YTi₆Ni₆ intermetallic (P6/mmm, no. 191) by ML-r2SCAN -> Im ε_inter at ħω = 5 eV 8.6
HfYCu intermetallic (I4mm, no. 107) by ML-r2SCAN -> Im ε_inter at ħω = 5 eV 7.34